Machine-learning estimates, not calculations

ML-predicted HSE06 gives a defect pair of a substitutional Sn impurity at the Al site and the Co interstitial (Sn_Al–Co_i) in α-Al2O3 (space group R-3c) a binding energy for Fermi energy at the valence band edge (energy released on pairing) of -1.44 eV.
ML-estimated HSE06 gives Cd on Hf's site next to Li on Hf's site in HfZrO4 (space group Pc) (an ordered alloy) a binding energy for Fermi energy at mid-gap (energy released on pairing) of -0.7 eV.